Estimates, from a fitted model

# ML-estimated Debye temperature [K]; ML-estimated enthalpy of formation from the elements [eV/atom]
EuCu2Al2: 286 -0.35
VRuP: 482 -0.75
Co1 Sb1 Se1: 371 -0.37
Mg8 V1 Zr4: 323 -0.06
Cu1 Nd1 Pb1 Te3: 168 -0.84
As12 La1 Ni4: 351 -0.39
Ba1 Cu1 Sb1: 250 -0.75
Ag3 S4 Sb1: 180 -0.17
Mo5 Ti1: 430 -0.10
Nd$_{0.94}$Tb$_{0.06}$Ni$_{0.72}$Sb$_{2.14}$: 253 -0.83
La1 Sb1 Te3: 179 -0.94
Sr$_{8}$Ga$_{2.15}$Si$_{43.85}$: 440 -0.19
Ho1 Na1 Te2: 192 -1.49
Cd2 N6 Si3 Zn1: 587 -0.81
Ca$_{0.92}$Ni$_{4}$Sb$_{8.72}$Sn$_{3.28}$: 265 -0.30
Zr6Mn3Si2: 371 -0.53
Mg1 Mn3 O5 (P2$_{1}$/c): 546 -2.27
Se3 Y2: 246 -2.14
Ni$_{0.98}$Co$_{0.02}$: 471 -0.01
Cd1 Pr1 Sb1: 228 -0.82
O1 V2 Zr4: 293 -0.88
S9 Tm2 W2 (P2$_{1}$/c): 214 -1.16
Fe2 In1: 312 0.08
Ag3 H1 Se1 (Pm$\bar{3}$m): 165 0.00
Ga5 Lu1 Ni1: 315 -0.46
SiV: 651 -0.52
B3 Sn1: 595 0.06
Ag1 As2 Ho1: 255 -0.80
Cr1 K1 Na1 O4: 330 -2.03
BaIr$_{0.97}$Sc$_{0.03}$O$_{3}$: 307 -1.90
SmGaPd2: 221 -0.87
Lu1 Pt1 Rh4: 299 -0.46